These calculated values have been blurred a little, so none is exact

ferroelectric orthorhombic HfO2, N on the O sublattice and one Mg atom in place of a host Hf atom on neighbouring sites by approximate HSE06 (remark: the host may rearrange around Mg_Hf–N_O(0); Mg_Hf–N_O(-1) has rearranged away from the named sites; the host may rearrange around Mg_Hf–N_O(-1)) => ε(0/-1) referenced to the valence band edge 2.57 eV